{"formula": "GaP0.625Sb0.375–GaAs heterointerface on Si(110)", "xc": "ML-HSE06 + spin-orbit coupling", "predicted first layer's gap [eV]": 0.59}
{"formula": "Cd0.25Mg0.75Te–CdTe heterointerface on CdSe0.625Te0.375(001)", "xc": "ML-HSE06 + spin-orbit coupling", "predicted first layer's gap [eV]": 2.45}
{"formula": "Si0.4375Ge0.5625–Si0.78125Ge0.21875 heterointerface on Si(001)", "xc": "ML-HSE06 + spin-orbit coupling", "predicted first layer's gap [eV]": 0.72}
{"formula": "In0.75Ga0.25As–Al0.1875Ga0.8125As heterointerface on GaAs(001)", "xc": "ML-HSE06 + spin-orbit coupling", "predicted first layer's gap [eV]": 0.479}